Surrogate-model predictions

Calculations on the (Se_O–Ti_Hf) defect complex in HfO₂ [#29] with ML-predicted HSE06 hybrid DFT yield a pairing energy for Se_O[0] + Ti_Hf[1-] → (Se_O–Ti_Hf)[1-] (positive = bound) of 0.65 eV.